Machine-learning estimates, not calculations

* NdZn (110) (Pm3̄m)/Ba₂HfS₄ (110) (I4/mmm) interface: ML-predicted r²SCAN+rVV10 (remark: this method failed a lab check: work of separation) work of separation 1.23 J/m²
* Ti₈Se₃ (001) (C2/m)/BeF₂ (101̄1) (P3₁21) interface: ML-predicted r²SCAN+rVV10 (remark: this method failed a lab check: work of separation) work of separation 1.13 J/m²
* PdCoO₂ (011̄5) (R3̄m)/BaZnF₄ (010) (Cmc2₁) interface: ML-predicted r²SCAN+rVV10 (remark: this method failed a lab check: work of separation) work of separation 0.65 J/m²
* Sb₂Te (0001) (P3̄m1)/Ti₂N (110) (P4₂/mnm) interface: ML-predicted r²SCAN+rVV10 work of separation 2.77 J/m²
* P63/mmc ZrNi3(10-10) on R-3 CrBr3(0001): ML-predicted r²SCAN+rVV10 (remark: this method failed a lab check: work of separation) work of separation 0.67 J/m²
* Pt3Sn(111) on TiB(101) (FeB structure): ML-predicted r²SCAN+rVV10 (remark: this method has passed no lab check, and failed one on pairs that react) work of separation 3.63 J/m²
* PtSi (100) (Pnma)/SrHg (110) (Pm3̄m) interface: ML-predicted r²SCAN+rVV10 work of separation 2.16 J/m²
* P6/mmm TaB2(10-11) on I4/mmm Y2BiO2(101): ML-predicted r²SCAN+rVV10 work of separation 1.35 J/m²
* BiInO₃ (110) (Pna2₁)/CoAl₂O₄ (100) (Fd3̄m) interface: ML-predicted r²SCAN+rVV10 work of separation 1.42 J/m²
* CuPd (110)/Ta-terminated TaN (101̄1) (tungsten carbide structure) interface: ML-predicted r²SCAN+rVV10 (remark: this method has passed no lab check, and failed one on pairs that react) work of separation 4.22 J/m²
* Cu (111) (Fm3̄m)/Rh (111) (Fm3̄m) interface: ML-predicted r²SCAN+rVV10 work of separation 4.04 J/m²
* LuMg (110) (Pm3̄m)/TbAs (100) (Fm3̄m) interface: ML-predicted r²SCAN+rVV10 work of separation 1.94 J/m²
* Tl (0001)/Mo-terminated Mo₃Si (001) (A15 structure) interface: ML-predicted r²SCAN+rVV10 (remark: this method has passed no lab check, and failed one on pairs that react) work of separation 1.87 J/m²
* R3c BaB2O4(11-20) on Fm-3m SrF2(111): ML-predicted r²SCAN+rVV10 work of separation 0.6 J/m²
* TiO₂ (100) (P4₂/mnm)/CsAu (100) (Pm3̄m) interface: ML-predicted r²SCAN+rVV10 work of separation 0.48 J/m²
* CdTe (110) (F4̄3m)/Cu₂CdSnTe₄ (101) (I4̄2m) interface: ML-predicted r²SCAN+rVV10 work of separation 0.5 J/m²
* Cmcm ScGe(010) on C2/m In2Ge2O7(110): ML-predicted r²SCAN+rVV10 (remark: this method failed a lab check: work of separation) work of separation 2.26 J/m²
* ScB₁₂ (110) (Fm3̄m)/TlCl (110) (Pm3̄m) interface: ML-predicted r²SCAN+rVV10 (remark: this method failed a lab check: work of separation) work of separation 1.19 J/m²
* Ag₃Sn (001) (Pmmn)/Ca₂Si (100) (Pnma) interface: ML-predicted r²SCAN+rVV10 (remark: this method failed a lab check: work of separation) work of separation 1.37 J/m²
* Cmc21 WP2(021) on I4/mcm Ir3Si(110): ML-predicted r²SCAN+rVV10 work of separation 4.31 J/m²
* P21/m HfTe3(001) on P63/mmc Be(10-10): ML-predicted r²SCAN+rVV10 work of separation 0.72 J/m²
* Ru₅Si₃ (010) (Pbam)/YH₂ (111) (Fm3̄m) interface: ML-predicted r²SCAN+rVV10 work of separation 2.58 J/m²
* In (101) (I4/mmm)/NiTe₂ (0001) (P3̄m1) interface: ML-predicted r²SCAN+rVV10 work of separation 0.72 J/m²
* Pd₂₀Te₇ (011̄2) (R3̄)/PtP₂ (110) (Pa3̄) interface: ML-predicted r²SCAN+rVV10 (remark: this method failed a lab check: work of separation) work of separation 2.28 J/m²